Estimated by a model fitted to DFT

| Formula | Space group | System | Method | E_bind for N(O)^{+} + K(i)^{+} -> (N(O)–K(i))^{2+} (positive means attraction) [eV] |
|---|---|---|---|---|
| HfO2 | Pca21 | N on O's site next to interstitial K | ML-estimated HSE06 | 0.1 |